Machine-learning estimates, not calculations

According to ML-predicted r2SCAN+rVV10, fcc Cu(111) covered by cubic Ca(100) has a work of separation of 2.07 J m⁻².

According to ML-predicted r2SCAN+rVV10, tetragonal Cu2CdSnS4(001) covered by tetragonal BaO2(001) has a work of separation of 0.52 J m⁻².

According to ML-predicted r2SCAN+rVV10, GaSe(0001) [P63/mmc] covered by cubic RbCl(100) has a work of separation of 0.21 J m⁻².

According to ML-predicted r2SCAN+rVV10, I-4 BPO4(100) on Ibam Ba2ZnAs2(010) has a work of separation of 0.59 J m⁻².